| compound | space group | system | functional | remark | formation energy with Fermi level at valence band top (charge +2) [eV] |
|---|---|---|---|---|---|
| ScIn5S9 | P63cm | interstitial In, in the growth that favours it most | ML-r2SCAN+rVV10 with HSE06 band edges | further charges may be stable | -1.8 |
| monoclinic Ag2Al2Te3S | C2 | point defect Cr_Al, under the most favorable growth conditions for the defect | ML-r2SCAN+rVV10 with HSE06 band edges | further charges may be stable | 1.3 |
| AgAl5Se8 | P-42m | interstitial Ag, in the growth that favours it most | ML-r2SCAN+rVV10 with HSE06 band edges | further charges may be stable | -0.2 |
| rhombohedral PbSn7S8 | R3 | point defect V_Pb, under the most favorable growth conditions for the defect | ML-r2SCAN+rVV10 with HSE06 band edges | further charges may be stable | 1.2 |
| orthorhombic Sn5O8 | Pca2_1 | vanadium substituting for tin, under the most favorable growth conditions for the defect | ML-r2SCAN with HSE06 band edges | further charges may be stable | -0.4 |
| Ra2BiSbO6 | R-3 | Sb on Bi's site, in the growth that favours it most | ML-r2SCAN with HSE06 band edges | further charges may be stable | -2.2 |
| monoclinic Ag2CdGeTe3S | Cm | point defect V_Ge, under the most favorable growth conditions for the defect | ML-r2SCAN+rVV10 with HSE06 band edges | further charges may be stable | 1.5 |
| orthorhombic Hg3MgS4 | Pmn2_1 | point defect Hg_Mg, under the most favorable growth conditions for the defect | ML-r2SCAN+rVV10 with HSE06 band edges | further charges may be stable | 0.0 |
| orthorhombic Sr2CaBiSb | Cmc2_1 | point defect V_Bi, under the most favorable growth conditions for the defect | ML-r2SCAN+rVV10 with HSE06 band edges | further charges may be stable | 0.3 |
| triclinic Li4PbO4 | P-1 | point defect O_i, under the most favorable growth conditions for the defect | ML-r2SCAN with HSE06 band edges | further charges may be stable | 0.5 |
| trigonal CdSb2O6 | P-31m | point defect V_O, under the most favorable growth conditions for the defect | ML-r2SCAN with HSE06 band edges | further charges may be stable | -3.3 |
| monoclinic Cu2ZnGeTeSe3 | Cm | point defect V_Ge, under the most favorable growth conditions for the defect | ML-r2SCAN+rVV10 with HSE06 band edges | further charges may be stable | 2.7 |
| triclinic Ti7ZrO16 | P-1 | point defect Si_Ti, under the most favorable growth conditions for the defect | ML-r2SCAN with HSE06 band edges | further charges may be stable | -0.1 |
| tetragonal TlZn2GaS4 | I-42m | point defect As_S, under the most favorable growth conditions for the defect | ML-r2SCAN with HSE06 band edges | further charges may be stable | 1.0 |
| tetragonal Ca2OTe | P4/nmm | point defect Te_i, under the most favorable growth conditions for the defect | ML-r2SCAN+rVV10 with HSE06 band edges | further charges may be stable | 2.5 |
| cubic La2O3 | Ia-3 | point defect N_O, under the most favorable growth conditions for the defect | ML-r2SCAN with HSE06 band edges | further charges may be stable | -1.8 |